Machine-learning estimates, not calculations

formula; symmetry; case; theory; remark; result
InGaZnO4; P2/m, #10; rhenium–hafnium complex (Re_{Zn}–Hf_{Zn}), long-range-ordered alloy; ML-HSE06; shallow levels aren't counted; (+2/+3) CTL below the CBM 0.17 eV
ZB GaAs; -; lanthanum–gallium complex (La_{Ga}–Ga_{As}); estimated HSE06; shallow levels aren't counted; (-1/0) CTL above the VBM 0.67 eV
monoclinic ZrO2; P21/c; Ba on Zr's site next to Mg on Zr's site; ML-HSE06; -; complex binding energy (energy cost of separating the pair) for Ba_{Zr}⁻² + Mg_{Zr}⁻² ⇌ (Ba_{Zr}-Mg_{Zr})⁻⁴ -0.26 eV
ZrN; Fm-3m; Lu migration by the vacancy mechanism, rock-salt, on Zr's site, paired with a vacancy of Zr; ML-estimated r2SCAN; -; migration barrier 4.41 eV